These notes report only estimates from a machine-learned model of what the named methods would give, not calculations or measurements. Some random noise has been added.

With exchange and correlation described by surrogate r2SCAN, the work of adhesion (energy per area to part the interface into relaxed surfaces, leaving the impurity where the energy is lower) for a layer of Ga(010) on a substrate of CoSi(001) (FeSi structure) with 3.1e14 atoms/cm² of Cl sandwiched between them (remark: not checked against measurements) is 1.2 J/m².
The surrogate HSE06 stepwise interstitial binding energy for the complex formed when the Pd interstitial joins a vacant site bordered by one Sn in substitutional positions in germanium (remark: all defects neutral) is 2.7 eV.
For Ba(110)/Zr-ended aluminium diboride-type ZrB2(0001) with 12.5 atoms of O per square nanometre between film and substrate (remark: not checked against measurements), surrogate r2SCAN gives the work of separation (relaxed, with the impurity staying on whichever surface gives the lower energy) as about 2.07 J/m2.
The predicted pair binding energy (neutral charge states, negative if unbound) for the nearest-neighbour configuration of an extra Na atom between lattice sites and an interstitial Fe atom in zinc-blende ZnTe, using surrogate HSE06, is about 1.0 eV.
The surrogate r2SCAN interfacial work of separation for the Au(001)/rock salt-type MgO(001) boundary decorated with an amount of Cl equivalent to 2/3 ML (remark: not checked against measurements) is about 0.6 J/m².
The surrogate r2SCAN+rVV10 data give the relaxed work of adhesion for the Re(0001)-on-monoclinic tungsten trioxide-type WO3(010) interface carrying 9.0e14 F atoms per square centimetre (remark: this method failed a lab check: a work of adhesion's change between two substrates) as 0.96 J/m2.
If you need the binding energy (energy released when two neutral defects form a neutral pair) for a pair of adjacent defects in Cu2O (Pn-3m) comprising one Al atom in place of a host Cu atom and an empty O lattice site, surrogate HSE06 gives about 0.5 eV.
When the 1NN complex of In occupying one Si site with one O atom in an interstitial position in SiC (F-43m) is treated with surrogate HSE06, the neutral complex binding energy is about 0.7 eV.
Using surrogate HSE06, we find that the defect binding energy (pair and separate parts all uncharged, positive means bound) for interstitial F paired with Co at a site normally held by Ge at nearest-neighbour distance in germanium is 1.5 eV.
At the surrogate HSE06 level, the binding energy (drop in energy from two distant neutral defects to one neutral pair) for substitutional Ca on the Ti site as a nearest neighbour of Nb at an interstitial site in TiO2 (P42/mnm) is 5.07 eV.
In the surrogate HSE06 description of fluorite CeO2 containing one Co atom in an interstitial position and an extra Fe atom between lattice sites as nearest neighbours (remark: all defects neutral), the defect-defect binding energy is 0.8 eV.
Surrogate HSE06 predicts the binding energy for the 1NN complex of Ca on the Si sublattice with one Ba atom in place of a host Ge atom in SiGe (remark: all defects neutral) to be 2.3 eV.
Checked the surrogate HSE06 defect-defect binding energy for an extra Ag atom between lattice sites next to one Pt atom in place of a host Si atom in Si (remark: all defects neutral) and got about 1.77 eV.
[surrogate HSE06] The binding energy (cost of moving the two defects far apart, all species neutral) for the first-neighbour pair formed by one Mn atom in place of a host Si atom and a single W atom replacing Si in SiGe is about 0.6 eV.
